Predictions of a model fitted to DFT (not simulated directly)

| Crystal | Symmetry | Method | Modulus of rigidity (G) [GPa] |
|---|---|---|---|
| RuSc₂B₆ | Pbam, no. 55 | ML-r²SCAN | 211 |
| Ta₄KO₁₀F | Cmc2₁, no. 36 | ML-r²SCAN | 69 |
| V₃Be₃Na₄O₁₂Cl | P4̄3n, no. 218 | ML-r²SCAN+U | 27.0 |
| Co₃La₄LiC₄ | Fmmm, no. 69 | ML-r²SCAN | 32.2 |
| TcRuGa2 | Fm-3m | ML-r²SCAN | 76 |
| NbScN | Pmmn, no. 59 | ML-r²SCAN | 87 |
| PdNbSc₈Zr₆O₂₈ | P1̄, no. 2 | ML-r²SCAN | 83 |
| silver antimony selenide | Pnma, no. 62 | ML-r²SCAN+rVV10 | 12.5 |